Calculated results with some random noise added

{"compound": "AlAs", "space_group": "F-43m", "system": "Ge(i) in charge state 0, zinc-blende", "method": "approximate r2SCAN", "kinetic barrier to long-range diffusion (in all three dimensions) [eV]": 0.27}
{"compound": "zircon, ZrSiO4", "system": "+1 state of mobile interstitial Cl", "method": "approximate HSE06", "diffusion barrier (along [0 0 1]) [eV]": 0}
{"compound": "ZnTe", "system": "B interstitial in charge state -1, zinc-blende", "method": "approximate r2SCAN", "rate-limiting migration barrier (in all three dimensions) [eV]": 0.12}
{"compound": "Y3Al5O12", "system": "Ru on interstitial sites, q = +1, garnet, unpaired electrons: 1", "method": "approximate r2SCAN", "energy barrier for diffusion (excluding formation) (along [1 1 1]) [eV]": 0.33}
{"compound": "SnO", "system": "Mn on interstitial sites with charge +2, tetragonal, unpaired electrons: 5", "method": "approximate r2SCAN", "migration enthalpy (within the (0 0 1) plane) [eV]": 0.69}
{"compound": "ZnS", "system": "0 state of Sn_Zn–V_Zn pair, zinc-blende", "method": "approximate r2SCAN", "migration enthalpy (in all three dimensions) [eV]": 1.47}
{"compound": "wurtzite BeO", "system": "C_O with a neighbouring V_O carrying total charge 0", "method": "approximate r2SCAN", "hopping barrier for long-range diffusion (within the (0 0 1) plane) [eV]": 2.64}
{"compound": "ZnO", "space_group": "P63mc", "system": "S atom at an interstitial site in charge state +2, wurtzite", "method": "approximate HSE06", "migration barrier (within the (0 0 1) plane) [eV]": 1.08}
{"compound": "zinc-blende InP", "system": "N interstitial in the 0 charge state, unpaired electrons: 1", "method": "approximate HSE06", "remark": "In r2SCAN, at the highest saddle, a mostly filled level lies 0.20 eV above the host's conduction edge, so with that method's gap the defect may not hold this charge there", "migration barrier (in all three dimensions) [eV]": 1.35}
{"compound": "Al2O3", "system": "Ni_int carrying total charge +2, θ-phase, unpaired electrons: 2", "method": "approximate r2SCAN", "migration barrier (along [0 1 0]) [eV]": 0.69}
{"compound": "SrTiO3", "system": "diffusing La interstitials, q = +3, tetragonal", "method": "approximate r2SCAN", "remark": "In r2SCAN a form with the displaced host atom further from the guest, or the host further rearranged, lies up to 0.8 eV below the lowest compact form", "activation energy for migration (in all three dimensions) [eV]": 1.77}
{"compound": "SiC", "space_group": "P63mc", "system": "C-site O with an adjacent C vacancy with charge +2, 4H", "method": "approximate r2SCAN", "energy barrier for diffusion (excluding formation) (within the (0 0 1) plane) [eV]": 4.31}
{"compound": "GaN", "system": "interstitial Si atom in charge state +4, wurtzite", "method": "approximate r2SCAN", "remark": "In r2SCAN another form that isn't compact lies up to 0.1 eV below the one that the barrier counts from", "rate-limiting migration barrier (within the (0 0 1) plane) [eV]": 1.46}
{"compound": "LiTaO3", "space_group": "R3c", "system": "mobile interstitial S with charge +2, rhombohedral", "method": "approximate r2SCAN", "migration barrier (in all three dimensions) [eV]": 0.81}
{"compound": "TaC", "system": "interstitial F, rock-salt", "method": "approximate r2SCAN", "rate-limiting migration barrier (in all three dimensions) [eV]": 1.82}
{"compound": "wurtzite AlN", "system": "Y(Al) diffusing via V(Al) in the -3 charge state", "method": "approximate r2SCAN", "hopping barrier for long-range diffusion (within the (0 0 1) plane) [eV]": 2.67}